Calculated results with some random noise added

Crystal & Space group & Case & Method & Remark & Result \\
\hline
wurtzite AlN & - & B at a site normally held by Al and the N monovacancy on neighbouring sites & approximate HSE06 & B_Al–v_N(-3) can rearrange into a lower defect; B_Al–v_N can rearrange into a lower defect & binding energy of the complex formed via B_Al(0) + v_N(-2) + e⁻ → B_Al–v_N(-3) 0.54 eV \\
rock-salt MgO & - & nearest-neighbor pair of interstitial H and F replacing an O atom & approximate HSE06 & - & energy gain upon F_O(+1) + H_i(-1) → F_O–H_i(0) 1.49 eV \\
alpha-Al2O3 & - & Hf on the Al sublattice immediately neighbouring Zn substituting for Al & approximate HSE06 & - & neutral complex dissociation energy 6.72 eV \\
HfO2 & Pca21 & N at a site normally held by O and Sc at a site normally held by Hf on neighbouring sites & approximate HSE06 & - & binding energy (positive if they attract) (N_O(+2) + Sc_Hf(-1) → N_O–Sc_Hf(+1)) 1.1 eV \\
wurtzite GaN & - & missing gallium atom beside substitutional zinc on the gallium sublattice & approximate HSE06 & Zn_Ga–v_Ga can rearrange into a lower defect & pair binding energy at total charge -3 -0.29 eV \\
4H-SiC & - & P at a site normally held by Si immediately neighbouring one Sc atom in place of a host Si atom & approximate HSE06 & - & complex binding energy, P_Si(+1) + Sc_Si(-1) → P_Si–Sc_Si(0) 0.3 eV \\
h-BN & P63/mmc & V_B vacancy beside beryllium at a boron site & approximate HSE06 & Be_B–v_B can rearrange into a lower defect; v_B can rearrange into a lower defect & binding energy for Be_B(-1) + v_B(-1) → Be_B–v_B(-2) -0.26 eV \\
monoclinic ZrO2 & - & single Ca atom replacing Zr and a single Ga atom replacing Zr side by side & approximate HSE06 & - & energy gain upon Ca_Zr(-2) + Ga_Zr(-1) → Ca_Zr–Ga_Zr(-3) -0.61 eV \\
bulk 2H-WS2 & - & single Re atom replacing W directly beside Cl occupying one S site & approximate HSE06 & the donor level of Re_W is probably too deep & neutral complex dissociation energy 1 eV \\
silicon & - & Au_Si-H_i complex & approximate HSE06 & - & stabilization energy of the pair in Au_Si(0) + H_i(-1) → Au_Si–H_i(-1) 1.51 eV \\
HfZrO4 & Pc & substitutional W on the Hf site next to the Al-on-Hf substitution, an ordered alloy & approximate HSE06 & - & pair binding energy (Al_Hf(-1) + W_Hf(-1) → Al_Hf–W_Hf(-2)) 0.35 eV \\
α-quartz SiO2 & - & complex of Mg at a Si site and a V_O vacancy & approximate HSE06 & - & defect-pair binding energy for Mg_Si(-1) + v_O(+2) → Mg_Si–v_O(+1) 3.87 eV \\
wurtzite ZnO & P63mc & nearest-neighbor pair of Si substituting for Zn and Mg in place of one Zn atom & approximate HSE06 & - & binding energy (positive if they attract) (between neutral defects) -0.48 eV \\
2H-WSe2 & - & vacancy on the Se sublattice in the first coordination shell of one Ta atom in place of a host W atom & approximate HSE06 & - & complex binding energy, Ta_W(-1) + v_Se(0) → Ta_W–v_Se(-1) -0.08 eV \\
zinc-blende ZnS & F-43m & first-neighbour pair formed by Na on the Zn sublattice and the Ag-on-Zn substitution & approximate HSE06 & the host may rearrange around Ag_Zn–Na_Zn(+1) & pair binding energy (Ag_Zn(+1) + Na_Zn(-1) + h⁺ → Ag_Zn–Na_Zn(+1)) 1.07 eV \\
InGaZnO4 & P2/m & vacancy on the In sublattice immediately neighbouring one Si atom in place of a host Ga atom, an ordered alloy & approximate HSE06 & Si_Ga–v_In can rearrange into a lower defect & binding energy (positive if they attract) (Fermi level at the conduction band's bottom) 1.38 eV \\